Approximate values from a learned model for possibly hypothetical materials.

Calculations on the CuZn(110)/La2SiO5(−101) interface with ML-r2SCAN+rVV10 with HSE06 band edges yield an electron injection barrier of 2.81 eV.
With ML-r2SCAN+rVV10 with HSE06 band edges, we obtain for Co(0001) on HfO2(110) (polar orthorhombic hafnia structure) an electron injection barrier of 2.76 eV.
Calculations on the Tl(0001)/polar orthorhombic hafnia-structured HfO2(100) interface with ML-r2SCAN+rVV10 with HSE06 band edges yield an electron injection barrier of 1.46 eV.
With ML-r2SCAN+rVV10 with HSE06 band edges, we obtain for the Sb(0001)/BaWO4(101) interface an electron injection barrier of 3.63 eV.
Calculations on the Na(110)/MgO(001) interface with ML-r2SCAN+rVV10 with HSE06 band edges yield an electron injection barrier of 2.47 eV.
With ML-r2SCAN+rVV10 with HSE06 band edges, we obtain for the Pd(111)/BeO(11−20) interface an electron injection barrier of 5.73 eV.
With ML-r2SCAN+rVV10 with HSE06 band edges, we obtain for the TiAl(101)/Al2SiO5(101) interface an electron injection barrier of 2.42 eV.
Calculations on Co(0001) on BiOCl(001) (matlockite structure) with ML-r2SCAN+rVV10 with HSE06 band edges yield an electron injection barrier of -0.11 eV.
With ML-r2SCAN+rVV10 with HSE06 band edges, we obtain for the Rh(001)/CaTiO3(001) interface an electron injection barrier of 0.55 eV.
Calculations on the Ni(111)/BaF2(110) interface with ML-r2SCAN+rVV10 with HSE06 band edges yield an electron injection barrier of 3.72 eV.
With ML-r2SCAN+rVV10 with HSE06 band edges, we obtain for the Pt(111)/α-cristobalite-structured SiO2(111) interface an electron injection barrier of 5.55 eV.
Calculations on Mo(110) on MgO(001) (rock salt structure) with ML-r2SCAN+rVV10 with HSE06 band edges yield an electron injection barrier of 3.05 eV.
Calculations on the TiN(001)/Sn-terminated SrSnO3(010) interface with ML-r2SCAN+rVV10 with HSE06 band edges yield an electron injection barrier of -0.04 eV.
Calculations on the Bi(0001)/NaCl(001) interface with ML-r2SCAN+rVV10 with HSE06 band edges yield an electron injection barrier of 3.16 eV.
Calculations on TiAl(101) on GeO2(110) (rutile structure) with ML-r2SCAN+rVV10 with HSE06 band edges yield an electron injection barrier of 0.48 eV.
With ML-r2SCAN+rVV10 with HSE06 band edges, we obtain for the Ba(110)/SrHfO3(001) interface an electron injection barrier of 0.85 eV.
With ML-r2SCAN+rVV10 with HSE06 band edges, we obtain for Ag(111) on BeO(11−20) (wurtzite structure) an electron injection barrier of 4.98 eV.
Calculations on Pb(001) on Si3N4(10−10) (β-silicon nitride structure) with ML-r2SCAN+rVV10 with HSE06 band edges yield an electron injection barrier of 3.60 eV.
Calculations on NiAl(110) on MgO(001) (rock salt structure) with ML-r2SCAN+rVV10 with HSE06 band edges yield an electron injection barrier of 3.59 eV.
Calculations on the Pb(111)/Li2O(111) interface with ML-r2SCAN+rVV10 with HSE06 band edges yield an electron injection barrier of 4.98 eV.
Calculations on the Ni(001)/LiTaO3(10−10) interface with ML-r2SCAN+rVV10 with HSE06 band edges yield an electron injection barrier of 1.47 eV.
With ML-r2SCAN+rVV10 with HSE06 band edges, we obtain for Ni(001) on Bi2O3(010) (bismite structure) an electron injection barrier of 1.26 eV.
With ML-r2SCAN+rVV10 with HSE06 band edges, we obtain for Mg(0001) on BaSO4(001) (baryte structure) an electron injection barrier of 2.77 eV.
With ML-r2SCAN+rVV10 with HSE06 band edges, we obtain for Mo(110) on Si3N4(10−10) (α-silicon nitride structure) an electron injection barrier of 3.63 eV.
With ML-r2SCAN+rVV10 with HSE06 band edges, we obtain for Al(001) on LaInO3(100) (orthorhombic perovskite structure) an electron injection barrier of 0.76 eV.
Calculations on the Zn(0001)/CeO2(110) interface with ML-r2SCAN+rVV10 with HSE06 band edges yield an electron injection barrier of 0.91 eV.
Calculations on Ru(0001) on LiF(001) (rock salt structure) with ML-r2SCAN+rVV10 with HSE06 band edges yield an electron injection barrier of 6.47 eV.
With ML-r2SCAN+rVV10 with HSE06 band edges, we obtain for the Ca(001)/NaTaO3(010) interface an electron injection barrier of -0.11 eV.
Calculations on the Pb(001)/ThO2(111) interface with ML-r2SCAN+rVV10 with HSE06 band edges yield an electron injection barrier of 2.60 eV.
Calculations on the Al(111)/KMgF3(110) interface with ML-r2SCAN+rVV10 with HSE06 band edges yield an electron injection barrier of 2.50 eV.
Calculations on CuPd(110) on La2O3(0001) (A-type sesquioxide structure) with ML-r2SCAN+rVV10 with HSE06 band edges yield an electron injection barrier of 2.67 eV.
With ML-r2SCAN+rVV10 with HSE06 band edges, we obtain for the Ta(110)/Mg-terminated KMgF3(001) interface an electron injection barrier of 3.54 eV.